Predictions of a model fitted to DFT for materials that may not exist:

Calculations on Ba10Sn6F in I-42m with ML-r2SCAN yield a product of resistivity and electron mean free path along the least favourable axis of 156 ×10⁻¹⁶ Ω m².
With ML-r2SCAN, we obtain for orthorhombic CuSbP in Immm, no. 71 a product of resistivity and electron mean free path along the least favourable axis of 23.0 ×10⁻¹⁶ Ω m².
Calculations on NbNi2B4 in Immm with ML-r2SCAN yield a product of resistivity and electron mean free path along the least favourable axis of 16.6 ×10⁻¹⁶ Ω m².
Calculations on hexagonal Ti6InGe in P-6m2, no. 187 with ML-r2SCAN yield a product of resistivity and electron mean free path along the least favourable axis of 32.2 ×10⁻¹⁶ Ω m².
With ML-r2SCAN, we obtain for tetragonal Sr2RhCu3Ga4 in P-4m2, no. 115 a product of resistivity and electron mean free path along the least favourable axis of 35.1 ×10⁻¹⁶ Ω m².
With ML-r2SCAN+rVV10, we obtain for Sr2AlSbAs in P21/m a product of resistivity and electron mean free path along the least favourable axis of 180 ×10⁻¹⁶ Ω m².
Calculations on rhombohedral Mg3Sn4 in R-3, no. 148 with ML-r2SCAN yield a product of resistivity and electron mean free path along the least favourable axis of 14.1 ×10⁻¹⁶ Ω m².
Calculations on monoclinic ScNiP in P2_1/m, no. 11 with ML-r2SCAN yield a product of resistivity and electron mean free path along the least favourable axis of 101 ×10⁻¹⁶ Ω m².